# Approximate values from a learned model for known or invented materials (not calculations)

* tetragonal Ba$_{2}$Au$_{4}$InSn$_{3}$ (No. 115): ML-r2SCAN+rVV10 interband ε2 (1.5 eV) 18.8
* orthorhombic AgEuO$_{2}$ (No. 62): ML-r2SCAN shifted to the HSE06 gap refractive index at 589 nm (along c) 2.32
* trigonal Ra$_{3}$Gd$_{2}$MoO$_{9}$ (No. 164): ML-DFT-r2SCAN hole mass (in the ab plane) 1.60 m_e
* tetragonal LaCu$_{2}$SnSi (No. 107): ML-DFT-r2SCAN elastic constant (C12) 46 GPa
* orthorhombic CaRu$_{2}$ZnC (No. 63): ML-DFT-r2SCAN reflectance (633 nm) 53.0 %
* rhombohedral Cu$_{3}$TeS$_{3}$Br (No. 160): ML-r2SCAN shifted to the HSE06 gap refractive index at 589 nm (along c) 3.37
* monoclinic Sn$_{2}$MoO$_{4}$ (No. 14): ML-r2SCAN+rVV10 net magnetic moment 0.000 μB per atom
* hexagonal Au$_{3}$Ni$_{2}$Ag$_{3}$ (No. 189): ML-DFT-r2SCAN reflectance (650 nm) 63.4 %
* orthorhombic BaTaN (No. 25): ML-DFT-r2SCAN states at Fermi level 0.402 per eV per atom
* trigonal Mg$_{2}$ZrS$_{3}$ (No. 164): ML-r2SCAN+rVV10 volume 17.5 Å³ per atom
* SrTl2S4 (Fddd), Tl on Sr's site, in the growth that favours it most: ML-r2SCAN+rVV10 with HSE06 band edges (remark: further charges may be stable) formation energy with Fermi level at valence band top (charge 0) 1.06 eV
* rhombohedral Zn$_{3}$ScGdO$_{6}$ (No. 160): ML-r2SCAN shifted to the HSE06 gap direct absorption at 589 nm 0.0 per μm
* monoclinic Sr$_{2}$Zn (No. 12): ML-DFT-r2SCAN density 3.29 g/cm³
* trigonal NaPbInCl$_{6}$ (No. 163): ML-r2SCAN+rVV10 distance to the next conduction band 0.08 eV
* Gd3GaO6 (C2): ML-DFT-r2SCAN cohesive energy 6.55 eV/atom
* tetragonal Mn$_{2}$Al$_{2}$ReO$_{10}$ (No. 140): ML-DFT-r2SCAN interband ε2 (1.25 eV) 1.78